Approximate values: calculated results with some random noise added.

With the approximate r2SCAN+rVV10 with HSE06 band edges functional, the conduction band offset ΔEc (positive if lower in the substrate) for Fd-3m ZnAl2O4(110) deposited on Cmc2_1 ZrGeTe4(010) works out to about 2.55 eV.
Modelling vacancy-assisted diffusion of substitutional Mn on Cu sites in copper (Cu) with approximate r2SCAN meta-GGA, one finds that the vacancy formation energy is about 1.3 eV.
For the Σ7(123) GB of Ir co-doped with P (interstitial position 2) and C (interstitial position 3), we find the approximate r2SCAN meta-GGA segregation energy normalised per defect to be -1.45 eV.
Result for the F–Hf complex (F_O–Hf_In) in bixbyite diindium trioxide, approximate r2SCAN meta-GGA level, minimum energy found with respect to the nearest pair for charge +2 and defect–defect distance 4.34 Å: about -0.2 eV.
The transition level ε(1+/1−) measured from the VBM that approximate HSE06 hybrid DFT assigns to the Ba–Ta complex (Ba_Hf–Ta_Hf) in monoclinic hafnium(IV) oxide (P2_1/c) (remark: the host may rearrange around Ba_Hf–Ta_Hf(+1)) is 1.22 eV.
For the P–N complex (P_Si–N_i) in 4H-carborundum (P6_3mc), approximate HSE06 hybrid DFT gives the transition level ε(1+/0) measured down from the CBM as about 2.00 eV.
Q: What is the approximate r2SCAN with HSE06 band edges electron Schottky barrier for AuSb2 on 4H-SiC(0001) (remark: this method failed its lab check)? A: 1.23 eV.
Using approximate r2SCAN meta-GGA, we find that the energy difference ΔE (substitutional site in the 2nd Ge atomic plane minus main interfacial site) for B replacing Ge or Si at the interface between Ge and the Si(111) substrate (1.95×10¹⁴ cm⁻²) is about -0.03 eV.
